Estimates, from a fitted model

yeah STeTi (No. 164) has an ML-estimated κ_L of 3.62 W/m·K